Machine-learning estimates, not calculations

Calculations on Pm3̄m TbMg(100) on a P4/nmm PrOBr(001) substrate with ML-r2SCAN+rVV10 (remark: this method failed a lab check: work of separation) yield a work of separation W_sep of 0.74 J/m².
Calculations on Pm3̄m PrCd(110) on a Pm3̄m LaSn₃(110) substrate with ML-r2SCAN+rVV10 yield a work of separation W_sep of 1.79 J/m².
With ML-r2SCAN+rVV10, we obtain for Fd3̄m YIr₂(110) on a P4/mmm TiAlN₂(001) [rock salt (100)] substrate a work of separation W_sep of 3.19 J/m².
With ML-r2SCAN+rVV10, we obtain for P4/mbm Hf3Ge2(100) on R-3m RbDyO2(10-14) (remark: this method failed a lab check: work of separation) a work of separation W_sep of 1.73 J/m².